Approximate values from a learned model for known or invented materials (not calculations)

- C$_{15}$H$_{10}$Cl$_{2}$O (No. 2): ML-r²SCAN+rVV10 ΔH$_{f}$ -0.06 eV per atom
- P4/nmm ZrSiSe(001) on Fm-3m KI(100): ML-r²SCAN+rVV10 (remark: this method failed a lab check) interfacial work of separation 0.23 J m-2
- Fm-3m KBr(100) on R-3m RbSmS2(11-20), fit 2: ML-r²SCAN+rVV10 with HSE06 band edges (remark: 4f levels left out) band offset VBM(KBr) − VBM(RbSmS$_{2}$) -1.61 eV
- TiCr$_{2}$Si$_{6}$ (No. 21), (0 0 1) surface plane: ML-RPBE nitrogen adsorption energy calculated with the RPBE functional -1.04 eV
- AlNb3O6 (P6322): ML-r²SCAN, quasi-harmonic to first order r2SCAN-calculated average linear thermal expansivity at room temperature 5.6 ppm/°C
- Ba$_{2}$SeWO$_{6}$ (No. 225), neutral selenium vacancy defect, selenium chemical potential at its upper limit: ML-r²SCAN+U defect formation energy -0.12 eV
- LiFe$_{4}$Zr$_{8}$ (No. 139): ML-DFT (r2SCAN) (remark: without LO-TO splitting) highest-frequency Γ mode without LO–TO splitting 284 cm-1
- CoVS$_{2}$ (No. 62), (0 0 1) surface plane: ML-DFT (r2SCAN) E$_{surf}$ 0.72 J m-2
- two-layer As$_{2}$S$_{3}$: ML-r²SCAN+rVV10 (remark: this method failed a lab check) work of adhesion 0.261 J m-2
- Sr2BeIr2Pt2 (P-1), (-115) surface: ML-DFT (r2SCAN) work function Φ 3.40 eV
- calcium metaborate (No. 4): ML-DFT (r2SCAN) G-modulus 94 GPa
- amorphous Sc47Si40La13 oxide: ML-DFT (r2SCAN) (remark: a learned potential made the glass) formation energy per atom (ΔE$_{f}$) -3.39 eV per atom